Formula, Symmetry, Functional, Remark, top zone-centre optical mode [cm^-1]
triclinic MnV4NiBi2O15, No. 1, ML-r2SCAN+U, without LO-TO splitting, 925
Nb2ZnH2Se2O11, Cm, ML-r2SCAN, without LO-TO splitting, 3373
Cu2HgSiS2Se2, C2, ML-r2SCAN+rVV10, without LO-TO splitting, 487
monoclinic Li3CrF6, No. 14, ML-r2SCAN+U, without LO-TO splitting, 614
K2B6H6, Fm-3m, ML-r2SCAN, without LO-TO splitting, 2604
triclinic CoNi2Bi6O12, No. 1, ML-r2SCAN+U, without LO-TO splitting, 632
orthorhombic NH4NiVS4·H2S, No. 31, ML-r2SCAN+U+rVV10, without LO-TO splitting, 3432
monoclinic Cs6ClBr5, No. 12, ML-r2SCAN+rVV10, without LO-TO splitting, 133
orthorhombic SrBeSe2, No. 33, ML-r2SCAN+rVV10, without LO-TO splitting, 541
tetragonal LaHfWO6, No. 102, ML-r2SCAN+U, without LO-TO splitting, 829
orthorhombic Ca3IrN3, No. 63, ML-r2SCAN, without LO-TO splitting, 760
BaHo2SrO5, Pnma, ML-r2SCAN, without LO-TO splitting, 609
RuSiB7, Cmcm, ML-r2SCAN, without LO-TO splitting, 1026
tetragonal Sr2Ca2SbAsO, No. 107, ML-r2SCAN+rVV10, without LO-TO splitting, 337
orthorhombic CaAuScS3, No. 63, ML-r2SCAN, without LO-TO splitting, 329
Fr2V5Co2O13, I-42d, ML-r2SCAN+U, without LO-TO splitting, 926
Ba2VO4Br, Pbcm, ML-r2SCAN, without LO-TO splitting, 900
Sc4RuBi, C2/c, ML-r2SCAN, without LO-TO splitting, 268
tetragonal MgPdTeO6, No. 102, ML-r2SCAN, without LO-TO splitting, 765
La10Cu7O22, C2/m, ML-r2SCAN+U, without LO-TO splitting, 631
tetragonal AcCu2O6, No. 136, ML-r2SCAN, without LO-TO splitting, 748
orthorhombic MnTlGeWO8, No. 65, ML-r2SCAN+U, without LO-TO splitting, 851
orthorhombic RbCuPu2S4, No. 63, ML-r2SCAN, without LO-TO splitting, 311
hexagonal Cs3LaRu2O9, No. 194, ML-r2SCAN, without LO-TO splitting, 792
tetragonal ThNaAsO, No. 129, ML-r2SCAN, without LO-TO splitting, 465
RaCo2F6, P-31m, ML-r2SCAN+U, without LO-TO splitting, 445
ZnV4O11, P-1, ML-r2SCAN, without LO-TO splitting, 1033
orthorhombic Y5B3C4, No. 38, ML-r2SCAN, without LO-TO splitting, 1237
monoclinic Ca5OS4, No. 12, ML-r2SCAN, without LO-TO splitting, 373
triclinic GeH2TeO6, No. 1, ML-r2SCAN, without LO-TO splitting, 3322
monoclinic Be2Ga3CuHgSe7, No. 4, ML-r2SCAN+rVV10, without LO-TO splitting, 502
cubic CaCdS2O8, No. 216, ML-r2SCAN, without LO-TO splitting, 1211